Machine-learning estimates, not calculations

{"compound": "P-3m1 Sb2Te(0001) on C2/m As2Te3(001)", "method": "ML-r2SCAN+rVV10", "remark": "this method failed a lab check: work of separation", "separation work [J/m^2]": 0.3}
{"compound": "Pm-3m TiRu(100) on I4/mmm Sr2ZnN2(001)", "method": "ML-r2SCAN+rVV10", "remark": "this method failed a lab check: work of separation", "separation work [J/m^2]": 2}